# Machine-learning estimates for known or invented materials

Calculations on bilayer AgSbBi2Se6 with ML-r2SCAN+rVV10 (remark: this method failed a lab check) yield a work of separation of 0.34 J/m². Calculations on Rh(110)/WSe2 monolayer with ML-r2SCAN+rVV10 yield a unrelaxed work of separation of 1.4 J/m². Calculations on K9HfAl7Tl14F48 in P-1 with ML-r²SCAN yield a hole mass of 10 m_e. Calculations on a pair of Al_B and B_Al antisite defects in Al7BAs8 in Cm (charge: 0) with ML-r²SCAN yield an energy to exchange two nearby atoms of -0.3 eV.